At the ML-r²SCAN level, Hf2GeO6 (C2/c, No. 15) shows a shear modulus of 73 GPa.
At the ML-r²SCAN level, HfCr3Fe4Ru6Rh18 (Cm, No. 8) shows a shear modulus of 129 GPa.
According to ML-r2SCAN+rVV10, K2VSbS5 (P21/m, No. 11) has a shear modulus of 8 GPa.
According to ML-r²SCAN, YTiMg4Zn2 (P-4m2, No. 115) has a shear modulus of 35 GPa.
According to ML-r²SCAN, Ti6PdZn (Pm-3, No. 200) has a shear modulus of 50 GPa.
According to ML-r²SCAN, TbSiTe3 (R3m) has a shear modulus of 11 GPa.
At the ML-r²SCAN level, Cs2Po2O3 (Pnma, No. 62) shows a shear modulus of 8 GPa.
At the ML-r2SCAN+rVV10 level, K4Ba5Cu6Sn5Se20 (P3121, No. 152) shows a shear modulus of 18 GPa.